{"compound": "Y6SnSe5", "space_group": "P-43m", "method": "ML-r2SCAN+rVV10", "unscreened plasma frequency [eV]": 3.93}
{"compound": "NaTiVF6", "space_group": "C2/c", "method": "ML-DFT-HSE06", "predicted bandgap [eV]": 2.77}
{"compound": "Pm3Mg6Zn2Au5", "space_group": "C2/m", "method": "ML-DFT-r2SCAN", "bulk modulus K [GPa]": 72}
{"compound": "TaON (100) [P21/c]/Bi2O2Te (101) [I4/mmm] heterojunction, lattice match 3", "method": "ML-r2SCAN+rVV10 with HSE06 band edges", "valence band offset (TaON relative to Bi2O2Te) [eV]": -2.63}
{"compound": "MgSbF5", "space_group": "#2", "system": "neutral vacant F site, F-rich growth conditions", "method": "ML-r2SCAN+rVV10", "defect formation enthalpy ΔHf [eV]": 5.16}
{"compound": "Zr6Pb3C4", "space_group": "#187", "system": "(0001) surface", "method": "ML-DFT-r2SCAN", "specific surface energy [J/m^2]": 0.22}
{"compound": "GaCsTe2", "space_group": "#122", "method": "an ML model of an optimally tuned hybrid with spin-orbit coupling", "predicted bandgap [eV]": 2.57}
{"compound": "Mg2SI2", "space_group": "#165", "system": "(0001) surface", "method": "ML-r2SCAN+rVV10", "ionization energy [eV]": 6.27}
{"compound": "largely disordered SnTa on amorphous HfSiO4", "method": "ML-DFT-r2SCAN", "remark": "a learned potential made the glass; this method failed a lab check", "effective work function [eV]": 4.60}
{"compound": "a-(Ta2O5)0.357(SrO)0.45(Nb2O5)0.194", "method": "ML-DFT-r2SCAN", "remark": "a learned potential made the glass", "εs": 16.6}
{"compound": "Co88Ga12 metallic glass (at.%)", "method": "ML-DFT-r2SCAN", "remark": "a learned potential made the glass", "energy of formation ΔEf [eV/atom]": 0.06}
{"compound": "ZnTe (111)B [F-43m]/HfSe3 (001) [P21/m] heterojunction", "method": "ML-r2SCAN+rVV10 with HSE06 band edges", "valence band offset (ZnTe relative to HfSe3) [eV]": 0.73}
{"compound": "single-layer MoS2/Cd (0001)", "method": "ML-r2SCAN+rVV10", "ideal work of separation (unrelaxed) [J/m^2]": 0.49}
{"compound": "Ba2CaUNiS5", "space_group": "Cmcm", "method": "ML-DFT-HSE06", "high-frequency dielectric constant ε∞": 6.65}
{"compound": "monolayer Bi2Te3 on Re(10-10)", "method": "ML-r2SCAN+rVV10", "ideal work of separation (unrelaxed) [J/m^2]": 3.25}
{"compound": "interface between crystalline AlWN2 and amorphous ZrO2, interfacial oxygen 4.5 nm⁻²", "method": "ML-DFT-r2SCAN", "remark": "a learned potential made the glass", "work of separation W_sep without relaxation [J/m^2]": 5.23}
{"compound": "film of ScCu on AlGaN2 (0001)", "method": "ML-r2SCAN with HSE06 band edges", "remark": "this method failed a lab check", "electron barrier height [eV]": 1.32}
{"compound": "CsCaN3H6", "space_group": "#2", "method": "ML-DFT-r2SCAN", "effective mass of electrons [m_e]": 0.47}
{"compound": "Cu3Au (111)/C-terminated WC (0001) (tungsten carbide structure) interface", "method": "ML-r2SCAN+rVV10", "remark": "this method failed a lab check", "work of separation W_sep [J/m^2]": 3.80}
{"compound": "a-(ZrO2)0.503(SiO2)0.246(HfO2)0.182(Sc2O3)0.07", "method": "ML-r2SCAN with HSE06's shift", "remark": "a learned potential made the glass; this method failed a lab check", "predicted Tauc gap [eV]": 5.38}
{"compound": "Ca2PH", "space_group": "R-3m", "method": "ML-DFT-HSE06", "predicted bandgap [eV]": 1.94}
{"compound": "ZnSnAsP", "space_group": "I212121", "system": "C on As's site", "method": "ML-r2SCAN with HSE06 band edges", "remark": "further charges may be stable", "(-1/0) level relative to the valence band maximum [eV]": 0.01}
{"compound": "Te (10-10) [P3121]/SrBiO3 (010) [P21/c] heterojunction", "method": "ML-r2SCAN+rVV10 with HSE06 band edges", "valence band offset (Te relative to SrBiO3) [eV]": 0.73}
{"compound": "amorphous Ti55Y35Si10 oxide", "method": "ML-r2SCAN with HSE06's shift", "remark": "a learned potential made the glass; this method failed a lab check", "predicted Tauc gap [eV]": 4.32}